Surrogate-model predictions

[ML-estimated HSE06] diamond-cubic Ge, Zn on Ge's site next to Zn on Ge's site: defect-pair binding energy for Zn_Ge(-2) + Zn_Ge(-2) → Zn_Ge–Zn_Ge(-4) = -1.45 eV
[estimated HSE06] monoclinic HfO2 [P21/c], Sc on Hf's site next to Si on Hf's site (remark: shallow levels aren't counted): +1/0 thermodynamic level (from VBM) = 0.5 eV
[surrogate HSE06] bixbyite In2O3 [Ia-3], Be_In-Ga_In pair: binding energy of the complex formed via Be_In(+1) + Ga_In(0) → Be_In–Ga_In(+1) = 0.23 eV
[surrogate HSE06] β-SiC, one Sr atom in place of a host C atom paired with P on the Si sublattice at nearest-neighbour distance (remark: shallow levels aren't counted): (+3/+2) level measured from the valence band maximum = 0.18 eV
[ML-predicted HSE06] ZrO2 [P21/c], nickel migration by the vacancy mechanism, monoclinic, on Zr's site, paired with a vacancy of Zr, charge -2: migration barrier = 2.95 eV
[estimated r2SCAN] Ga2O3 [C2/m], C migration by the interstitial mechanism, β-phase, charge +2: long-range migration barrier = 1.32 eV
[ML-predicted HSE06] c-Si, nearest-neighbour configuration of Mn at an interstitial site and one Fe atom in an interstitial position: binding energy (positive if they attract) (Fe_i(+1) + Mn_i(+1) → Fe_i–Mn_i(+2)) = 0.24 eV
[estimated r2SCAN] TiSi2 [Fddd], Mn migration by the vacancy mechanism, C54, on Si's site, paired with a vacancy of Si: energy barrier for diffusion (excluding formation) = 1.3 eV
[ML-estimated r2SCAN] ZnS, Hf interstitial in charge state +4, zinc-blende: energy barrier for diffusion (excluding formation) = 1.84 eV
[ML-estimated HSE06] hafnon (HfSiO4), Nb_Hf substitution paired with a H atom at an interstitial site: binding energy for Nb_Hf(-1) + H_i(-1) → Nb_Hf–H_i(-2) = 0.13 eV
[ML-HSE06] Si2N2O [Cmc21], F on O's site next to interstitial Na: binding energy (positive if they attract) (between neutral defects) = 4.1 eV
[surrogate HSE06] rutile SnO2 [P42/mnm], Ag on Sn's site next to S on O's site (remark: shallow levels aren't counted): E(+3/+2) − E_VBM = 1.47 eV
[ML-HSE06] θ-Al2O3 [C2/m], missing aluminum atom paired with interstitial lithium: pair binding energy (v_Al(-2) + Li_i(+1) → v_Al–Li_i(-1)) = 2.66 eV
[ML-predicted r2SCAN] MgO [Fm-3m], Mn_Mg + V_Mg complex with charge -1, rock-salt: migration barrier = 2.22 eV
[ML-estimated HSE06] zinc-blende CdTe [F-43m], nearest-neighbor pair of Zn at a Cd site and Sn substituting for Cd (remark: shallow levels aren't counted): ε(+2/0) above the valence band maximum = 0.91 eV
[ML-r2SCAN] AlN [P63mc], Ta migration by the vacancy mechanism, wurtzite, on Al's site, paired with a vacancy of Al, charge -1: energy barrier for diffusion (excluding formation) = 2.95 eV